Learned estimates of DFT results (not first-principles results).

When the CdS(0001)/NiAs$_{2}$ interface is calculated with ML-DFT-r2SCAN, the interfacial energy is 0.94 J m⁻².
When the CdS(0001)/YGa$_{2}$ interface is calculated with ML-DFT-r2SCAN, the interfacial energy is -0.98 J m⁻².
When the β-Ga$_{2}$O$_{3}$(001)/ZrVSi interface is calculated with ML-DFT-r2SCAN, the interfacial energy is -1.50 J m⁻².
We ran ML-DFT-r2SCAN on the β-Ga$_{2}$O$_{3}$(001)/Yb interface and found that its interfacial energy is -6.10 J m⁻².
We ran ML-DFT-r2SCAN on Re on AlGaSb2(001) and found that its interfacial energy is 1.34 J m⁻².
When the H-terminated diamond(111)/BeAu interface is calculated with ML-DFT-r2SCAN, the interfacial energy is -0.03 J m⁻².
We ran ML-DFT-r2SCAN on NbN on CdTe(001) and found that its interfacial energy is 0.30 J m⁻².
We ran ML-DFT-r2SCAN on the GaN(000-1)/TiZn$_{3}$ interface and found that its interfacial energy is 0.33 J m⁻².